{"formula": "orthorhombic InNb3N", "sg": "Pmmm", "xc": "ML-DFT-r2SCAN", "interband imaginary permittivity ε″ at 0.5 eV": 55}
{"formula": "triclinic Sn8Zr", "sg": "P1", "xc": "ML-DFT-r2SCAN", "interband imaginary permittivity ε″ at 0.5 eV": 127}
{"formula": "tetragonal Zn4Rh3TiLa2", "sg": "P-4m2", "xc": "ML-DFT-r2SCAN", "interband imaginary permittivity ε″ at 0.5 eV": 79}
{"formula": "monoclinic Au5SiSn2", "sg": "C2/m", "xc": "ML-DFT-r2SCAN", "interband imaginary permittivity ε″ at 0.5 eV": 108}
{"formula": "hexagonal NbCrSn2C4", "sg": "P-6m2", "xc": "ML-DFT-r2SCAN", "interband imaginary permittivity ε″ at 0.5 eV": 28.6}
{"formula": "hexagonal IrAg12Al7Ba2", "sg": "P-6m2", "xc": "ML-DFT-r2SCAN", "interband imaginary permittivity ε″ at 0.5 eV": 112}
{"formula": "cubic WZr7N8", "sg": "Fm-3m", "xc": "ML-DFT-r2SCAN", "interband imaginary permittivity ε″ at 0.5 eV": 112}
{"formula": "orthorhombic In13Ag3", "sg": "Amm2", "xc": "ML-DFT-r2SCAN", "interband imaginary permittivity ε″ at 0.5 eV": 188}
{"formula": "monoclinic Ga3Mg2Hf", "sg": "C2/m", "xc": "ML-DFT-r2SCAN", "interband imaginary permittivity ε″ at 0.5 eV": 59}
{"formula": "Ni3Cu", "sg": "Pm-3m", "xc": "ML-DFT-r2SCAN", "interband imaginary permittivity ε″ at 0.5 eV": 59}
{"formula": "rhombohedral Ga4In3Sc2", "sg": "R-3m", "xc": "ML-DFT-r2SCAN", "interband imaginary permittivity ε″ at 0.5 eV": 100}
{"formula": "monoclinic GaAl3Mg", "sg": "P2_1/m", "xc": "ML-DFT-r2SCAN", "interband imaginary permittivity ε″ at 0.5 eV": 182}
{"formula": "tetragonal AlAu2Ag3", "sg": "P4/mmm", "xc": "ML-DFT-r2SCAN", "interband imaginary permittivity ε″ at 0.5 eV": 66}
{"formula": "monoclinic In4Pt2Au", "sg": "C2/m", "xc": "ML-DFT-r2SCAN", "interband imaginary permittivity ε″ at 0.5 eV": 70}
{"formula": "trigonal Be15Pd2Li", "sg": "P3m1", "xc": "ML-DFT-r2SCAN", "interband imaginary permittivity ε″ at 0.5 eV": 42.7}
{"formula": "SrIr2Sn3", "sg": "Cmcm", "xc": "ML-DFT-r2SCAN", "interband imaginary permittivity ε″ at 0.5 eV": 42.9}
{"formula": "BaPdAg2In", "sg": "Imm2", "xc": "ML-DFT-r2SCAN", "interband imaginary permittivity ε″ at 0.5 eV": 63}
{"formula": "PbMoS2", "sg": "P63/mmc", "xc": "ML-r2SCAN+rVV10", "interband imaginary permittivity ε″ at 0.5 eV": 11.2}
{"formula": "rhombohedral CuAl2Ba3", "sg": "R3m", "xc": "ML-r2SCAN+rVV10", "interband imaginary permittivity ε″ at 0.5 eV": 37.1}
{"formula": "orthorhombic La10Si6Ni4BMo", "sg": "Cmcm", "xc": "ML-DFT-r2SCAN", "interband imaginary permittivity ε″ at 0.5 eV": 42.2}
{"formula": "hexagonal Al12Pt7Ca2", "sg": "P-6", "xc": "ML-DFT-r2SCAN", "interband imaginary permittivity ε″ at 0.5 eV": 77}
{"formula": "BaSrIrSb", "sg": "R3m", "xc": "ML-r2SCAN+rVV10", "interband imaginary permittivity ε″ at 0.5 eV": 20.7}
{"formula": "CuYSc2S4", "sg": "P2/m", "xc": "ML-DFT-r2SCAN", "interband imaginary permittivity ε″ at 0.5 eV": 9.5}
{"formula": "tetragonal GaSrSc2", "sg": "P4/mmm", "xc": "ML-DFT-r2SCAN", "interband imaginary permittivity ε″ at 0.5 eV": 42.9}